Lu₇Fe₃As₂O₁₈ (P4₂/mmc, tetragonal) / ML-HSEsol / predicted band gap with SOC 2.05 eV
Gd6TeO12 (R-3) / ML-r2SCAN meta-GGA / predicted band gap with SOC 3.40 eV
Hg₂YTaO₆ (P-3m1, trigonal) / ML-PBE0 / predicted band gap with SOC 3.52 eV
AcNdZn₅Cu₅ (P3m1, trigonal) / ML-r2SCAN meta-GGA (remark: 4f levels left out) / predicted band gap with SOC 0.00 eV